Neural-network predictions for known or invented materials (not first-principles results).

When YIn2CrS6 (R3) is calculated with ML-DFT (r2SCAN), the B_0 is 83 GPa. When a vacant tellurium site (Va_Te) in ordered CdTe0.5Se1.5 (#8) is calculated with ML-hybrid DFT (HSE06) (remark: further charges may be stable), the E(0/−) - E_VBM is 0.6 eV.